{"compound": "Nb5Sn2Bi2", "space_group": "Cmce", "method": "ML-r2SCAN", "density of states at the Fermi level [per eV per atom]": 0.580}
{"compound": "Sn3P4", "space_group": "P-43m", "method": "ML-r2SCAN and r2SCAN+rVV10", "high-frequency polarizability α∞ [Å³ per formula unit]": 33.5}